Machine-learning estimates, not calculations

bulk 2H-WSe2, Sn atom occupying a W site beside a La atom occupying a W site; surrogate HSE06; charge-neutral pair binding energy: 0.65 eV
diamond, Li_i-O_i pair; ML-predicted HSE06; binding energy for all-neutral constituents: 2.19 eV
β-Ga2O3, Hf_Ga-Li_i pair; surrogate HSE06; binding energy (positive if they attract) (between neutral defects): -0.39 eV
zinc-blende GaAs, first-neighbour pair formed by substitutional Ca on the Ga site and substitutional Zn on the Ga site; ML-HSE06; binding energy, neutral complex from neutral partners: 0 eV
diamond cubic Si (Fd-3m), silver at a silicon site beside silver replacing a silicon atom; estimated HSE06; binding energy (attraction positive) for Ag_Si(-1) + Ag_Si(-1) → Ag_Si–Ag_Si(-2): 1.55 eV
h-BN, nearest-neighbor pair of substitutional Mg on the B sublattice and F on the N site; surrogate HSE06; binding energy with pair and constituents neutral: 5.03 eV
monoclinic ZrO2, Nb_Zr-Ni_i pair; surrogate HSE06; pair binding energy (Nb_Zr(+1) + Ni_i(+3) → Nb_Zr–Ni_i(+4)): -0.46 eV
zinc-blende InP, Ga on P's site next to a vacancy of In; surrogate HSE06; binding energy (positive if they attract) (between neutral defects): 2.6 eV
bixbyite Y2O3, complex of B replacing an Y atom and a F_i interstitial; ML-HSE06; reaction energy gain for B_Y(0) + F_i(-1) → B_Y–F_i(-1): 0.5 eV
fluorite CaF2, extra F atom between lattice sites directly beside the Ba-on-Ca substitution; ML-HSE06; complex binding energy, Ba_Ca(0) + F_i(0) → Ba_Ca–F_i(0): 0.44 eV
wurtzite AlN, Se on N's site next to Se on N's site; surrogate HSE06; pair binding energy (Se_N(+1) + Se_N(+1) → Se_N–Se_N(+2)): -0.45 eV
beta-Si3N4 (P63/m), Be_i interstitial next to interstitial Be; surrogate HSE06; charge-conserving binding energy for Be_i(-2) + Be_i(0) → Be_i–Be_i(-2): 1.83 eV
fluorite CeO2, Ce at an interstitial site paired with one Fe atom in place of a host Ce atom at nearest-neighbour distance; surrogate HSE06; stabilization energy of the pair in Fe_Ce(-2) + Ce_i(+1) → Fe_Ce–Ce_i(-1): 2.29 eV
wurtzite GaN, O on N's site next to Y on Ga's site; ML-HSE06; equilibrium binding energy at the conduction band's bottom: 0.45 eV
rutile GeO2 (P42/mnm), Ca on Ge's site next to interstitial Cu; estimated HSE06; binding energy associated with Ca_Ge(-2) + Cu_i(+2) → Ca_Ge–Cu_i(0): 2.06 eV
bixbyite In2O3 (Ia-3), complex of Ca replacing an In atom and Ga substituting for O; surrogate HSE06; charge-conserving binding energy for Ca_In(-1) + Ga_O(+3) → Ca_In–Ga_O(+2): 1.76 eV
rutile SnO2, interstitial Cu next to interstitial K; surrogate HSE06; defect-pair binding energy for Cu_i(+2) + K_i(+1) → Cu_i–K_i(+3): -0.56 eV
zinc-blende GaP, nearest-neighbor pair of a H interstitial and In in place of one Ga atom; estimated HSE06; binding energy evaluated at the conduction band's bottom: 0.09 eV
α-Al2O3 (R-3c), K_Al-V_O complex; estimated HSE06; binding energy of the complex formed via K_Al(-2) + v_O(+2) → K_Al–v_O(0): 4.33 eV
monoclinic HfO2, extra, interstitial nickel atom beside magnesium at a hafnium site; ML-estimated HSE06; reaction energy gain for Mg_Hf(-2) + Ni_i(0) → Mg_Hf–Ni_i(-2): 0.77 eV
In0.5Ga0.5As, with In and Ga in alternate (001) planes (the real alloy is mostly random), Ba_In-Sr_In complex; ML-HSE06; binding energy of the -1 complex: 0.04 eV
4H-SiC (P63mc), first-neighbour pair formed by C at a site normally held by Si and the Bi_Si substitutional defect; ML-estimated HSE06; binding energy (positive if they attract) (Fermi level at mid-gap): 0.27 eV
cubic BAs (F-43m), nearest-neighbour configuration of F on the As sublattice and Cl at a site normally held by As; ML-estimated HSE06; binding energy of the pair in charge state 0: 1.68 eV
zinc-blende AlAs (F-43m), Ta on Al's site next to Zr on Al's site; ML-predicted HSE06; binding energy (Fermi level at the valence band's top): -0.57 eV
2H-MoS2 (P63/mmc), F_S substitutional defect with Li substituting for Mo as its nearest neighbour; surrogate HSE06; charge-neutral pair binding energy: 2.37 eV
zinc-blende GaSb, O-on-Sb substitution adjacent to Al substituting for Ga; ML-predicted HSE06; binding energy of the pair in charge state -1: 0.56 eV
α-quartz SiO2, Ca_Si-Li_Si pair; surrogate HSE06; binding energy (positive if they attract) (Ca_Si(-1) + Li_Si(-1) → Ca_Si–Li_Si(-2)): 2.24 eV
InGaZnO4 (P2/m), Ca_Zn-Hf_Ga complex, an ordered alloy; ML-predicted HSE06; binding energy with the Fermi level at mid-gap: 0.13 eV
anatase TiO2, Cl_i interstitial beside aluminum on the titanium site; ML-predicted HSE06; equilibrium binding energy at the conduction band's bottom: 0.25 eV
wurtzite ZnO, interstitial Cr and Si occupying one Zn site on neighbouring sites; ML-estimated HSE06; reaction energy gain for Si_Zn(+2) + Cr_i(0) → Si_Zn–Cr_i(+2): 0.11 eV
germanium, interstitial F beside Te at a Ge site; ML-HSE06; pair binding energy (Te_Ge(+2) + F_i(-1) → Te_Ge–F_i(+1)): 0.79 eV
zinc-blende CdTe, Te on Cd's site next to interstitial Cu; surrogate HSE06; binding energy (positive if they attract) (Te_Cd(0) + Cu_i(+1) → Te_Cd–Cu_i(+1)): 0.16 eV